{"formula": "BiGaIr2S6", "sg": "P21/m, #11", "case": "Ge_S center, in the growth that favours it most", "xc": "ML-r2SCAN with HSE06 band edges", "remark": "further charges may be stable", "formation energy with the Fermi level at midgap [eV]": 1.67}
{"formula": "KLaTl2Pt2Br8", "sg": "P21/c, #14", "xc": "ML-r2SCAN+rVV10", "CBM effective mass [m_0]": 1.62}
{"formula": "Zn5Se4S", "sg": "R3m, #160", "case": "N_S center, in the growth that favours it most", "xc": "ML-r2SCAN with HSE06 band edges", "remark": "further charges may be stable", "formation energy with the Fermi level at midgap [eV]": 1.56}
{"formula": "Te0.49Al0.39In0.12O1.75 glass", "xc": "ML-r2SCAN+rVV10", "remark": "a learned potential made the glass", "E_form [eV per atom]": -1.93}
{"formula": "(11-23) Y7TmGa2Se2S4 surface", "sg": "R3m, #160", "xc": "ML-r2SCAN+rVV10", "surface formation energy [J/m^2]": 1.04}
{"formula": "Mg2ZnS3", "sg": "Cc", "case": "Mg on Zn's site, in the growth that favours it most", "xc": "ML-r2SCAN with HSE06 band edges", "remark": "further charges may be stable", "formation energy with the Fermi level at midgap [eV]": 0.00}
{"formula": "β-Al0.25Ga1.75O3/β-Al0.25In0.5Ga1.25O3 heterostructure on a (001) β-Al0.75Ga1.25O3 substrate", "xc": "an ML model of a dielectric-dependent hybrid+SOC", "remark": "this method failed a lab check", "ΔEv (β-Al0.25Ga1.75O3 relative to β-Al0.25In0.5Ga1.25O3) [eV]": -0.27}
{"formula": "CuSe", "sg": "P4/nmm, #129", "xc": "ML-r2SCAN", "estimated energy gap [eV]": 0.00}
{"formula": "B9H18S2Te", "sg": "P21, #4", "xc": "ML-HSE06", "estimated energy gap [eV]": 4.32}
{"formula": "(10-14) FeCo2ReNi3 surface", "sg": "R3, #146", "xc": "ML-r2SCAN", "work function φ [eV]": 4.60}
{"formula": "C8H7BrO2", "sg": "P21, #4", "xc": "ML-HSE06", "electronic contribution to the dielectric constant": 2.90}
{"formula": "Fm-3m MgSe(100) on I4/mcm RbN3(001)", "xc": "ML-r2SCAN+rVV10", "remark": "this method failed a lab check", "interfacial work of separation [J/m^2]": 0.48}
{"formula": "VCo3In4", "sg": "P4/mmm, #123", "xc": "ML-r2SCAN", "bulk modulus B0 [GPa]": 105}
{"formula": "(1 1 0) Li4Ca4Sb3As surface", "sg": "Pmn21, #31", "xc": "ML-r2SCAN+rVV10", "surface formation energy [J/m^2]": 0.81}
{"formula": "Ga2O3 (10-11) (R-3c)/DyH2 (111) (Fm-3m)", "xc": "ML-r2SCAN+rVV10", "remark": "this method failed a lab check", "interfacial work of separation [J/m^2]": 2.46}
{"formula": "Si0.125Ge0.875/Hg0.3125Mg0.6875S on Ge(110)", "xc": "ML-HSE06+SOC", "remark": "this method failed a lab check", "ΔEv (Si0.125Ge0.875 relative to Hg0.3125Mg0.6875S) [eV]": 2.11}
{"formula": "BaSrAlNbO6", "sg": "F-43m", "case": "(100) surface", "xc": "ML-r2SCAN", "surface formation energy [J/m^2]": 1.29}
{"formula": "BaLaMnS4", "sg": "C2/m, #12", "xc": "ML-HSE06", "estimated energy gap [eV]": 0.82}
{"formula": "(1 0 2) Rh5CoC3 surface", "sg": "Amm2, #38", "xc": "ML-r2SCAN", "H adsorption energy (r2SCAN) [eV]": -0.60}
{"formula": "CoMn2Ti3(PO4)6", "sg": "P1, #1", "xc": "ML-r2SCAN+U", "bulk modulus B0 [GPa]": 136}
{"formula": "Al0.6875Ga0.3125N/In0.125Ga0.875N on GaN(10−10)", "xc": "ML-HSE06+SOC", "remark": "this method failed a lab check", "ΔEv (Al0.6875Ga0.3125N relative to In0.125Ga0.875N) [eV]": -0.51}
{"formula": "GaAs/In0.5Al0.4375Ga0.0625P heterostructure on a (001) In0.4375Ga0.5625P substrate", "xc": "ML-HSE06+SOC", "remark": "this method failed a lab check", "ΔEc (In0.5Al0.4375Ga0.0625P relative to GaAs) [eV]": 0.14}
{"formula": "Al0.75Ga0.25As0.0625Sb0.9375/Hg0.0625Zn0.9375Te heterostructure on a (110) InAs substrate", "xc": "ML-HSE06+SOC", "remark": "this method failed a lab check", "ΔEc (Hg0.0625Zn0.9375Te relative to Al0.75Ga0.25As0.0625Sb0.9375) [eV]": 0.01}
{"formula": "Ru", "sg": "P63/mmc, #194", "case": "dilute limit of Se doping", "xc": "ML-r2SCAN", "heat of solution with respect to the pure elemental solute [eV]": 1.92}